Surrogate-model predictions

surrogate hybrid DFT (HSE06) predicts that the (K_i–V_O) defect complex in alpha-quartz SiO2 (remark: shallow levels aren't counted) has a trap level E_t − E_v (+1/0) of 6.05 eV. ML-predicted hybrid DFT (HSE06) gives In on Si's site next to In on Zr's site in ZrSiO4 (space group I41/amd) (remark: shallow levels aren't counted) a trap level E_t − E_v (−1/−2) of 1.19 eV.